Properties predicted by machine learning for known or invented materials

formula	space group	method	remark	result
Si-Sc-Al-O-N glass (cation ratio Si:Sc:Al = 45:30:25, N/(N+O) = 0.21)	-	ML-DFT (r2SCAN)	a learned potential made the glass	formation energy -2.76 eV/atom
ZnRu2Ba2Sb4	No. 4	ML-DFT (r2SCAN)	-	shear modulus 26.2 GPa